These calculated values have been blurred a little, so none is exact.

According to approximate HSE, the binding energy for neutral defects (positive = bound) for La_Sr–F_O in antiferrodistortive SrTiO3 (remark: sensitive to the host's soft mode; the perfect host can distort, which the reference lacks) equals about -0.45 eV.
Method: approximate HSE; property: binding energy for neutral defects (positive = bound); structure: H_i–H_i in tetragonal HfSiO4 (I4_1/amd); value: 4.5 eV.
In this work, the binding energy for neutral defects (positive = bound) for O_N–Mg_B in h-BN at the approximate HSE level is about 6.2 eV.
Approximate HSE | F on O's site next to Hf on Al's site in θ-Al2O3 (C2/m) | binding energy for neutral defects (positive = bound) | about 1.6 eV
At the approximate HSE level, the binding energy for neutral defects (positive = bound) for Au on Si's site next to Ge on Si's site in diamond cubic Si (Fd-3m) is 0.12 eV.
Using approximate HSE, we find that the binding energy for neutral defects (positive = bound) for W_In–Hf_In in monoclinic InGaZnO4 (P2/m, long-range-ordered alloy) is -0.25 eV.
Entry for Zr_Al–Ti_Al in w-AlN: approximate HSE binding energy for neutral defects (positive = bound) = 0.23 eV.
According to approximate HSE, the binding energy for neutral defects (positive = bound) for V_O–Nb_Ti in rutile TiO2 (remark: sensitive to the host's soft mode) equals -0.41 eV.
Result for Nb_Ti–F_O in antiferrodistortive SrTiO3 (remark: sensitive to the host's soft mode; the perfect host can distort, which the reference lacks), approximate HSE level, binding energy for neutral defects (positive = bound): -0.82 eV.
Using approximate HSE, we find that the binding energy for neutral defects (positive = bound) for Ga on Si's site next to interstitial H in zinc-blende SiGe (F-43m, an ordered alloy) is 1.83 eV.
System: F_O–F_O in wurtzite ZnO; functional: approximate HSE; binding energy for neutral defects (positive = bound): -0.10 eV.
Approximate HSE | N_O–Ga_Zr in monoclinic ZrO2 (P2_1/c) | binding energy for neutral defects (positive = bound) | about 2.21 eV
Note that the approximate HSE binding energy for neutral defects (positive = bound) for Y on Ge's site next to Y on Ge's site in α-quartz GeO2 (P3121) (remark: Y_Ge can rearrange into a lower defect) is 2.58 eV.
